ML estimates.

We ran ML-r2SCAN shifted to the HSE06 gap on Fr2Th(AsO4)2 [Pc] and found that its refractive index at 589 nm is 1.75.
When TlAg2PO4 [I222] is calculated with ML-r2SCAN shifted to the HSE06 gap, the refractive index at 589 nm is 2.11.
When orthorhombic samarium manganite is calculated with ML-r2SCAN+U shifted to the HSE06 gap, the refractive index at 589 nm is 2.44.
When CdAl3Sb5 [P-4] is calculated with ML-r2SCAN shifted to the HSE06 gap, the refractive index at 589 nm is 4.56.
When C13H8Br2ClN3O2 [P-1] is calculated with ML-r2SCAN+rVV10 shifted to the HSE06 gap, the refractive index at 589 nm is 2.00.
We ran ML-r2SCAN+U shifted to the HSE06 gap on K4HgSeO6 [C2] and found that its refractive index at 589 nm is 1.89.
When Ra2SrSeO6 [Fm-3m] is calculated with ML-r2SCAN shifted to the HSE06 gap, the refractive index at 589 nm is 1.96.
When Sr2Br3Cl [P-4m2] is calculated with ML-r2SCAN+rVV10 shifted to the HSE06 gap, the refractive index at 589 nm is 1.82.
When Ba3Ti2Cr2CdO12 [I4/mmm] is calculated with ML-r2SCAN+U shifted to the HSE06 gap, the refractive index at 589 nm is 2.77.
We ran ML-r2SCAN shifted to the HSE06 gap on Ca2ZrPbO6 [P4/mmm] and found that its refractive index at 589 nm is 2.15.
When SnSbS2F [P4/nmm] is calculated with ML-r2SCAN shifted to the HSE06 gap, the refractive index at 589 nm is 2.96.
We ran ML-r2SCAN+U+rVV10 shifted to the HSE06 gap on HgSn2Br6 [P21/c] and found that its refractive index at 589 nm is 2.35.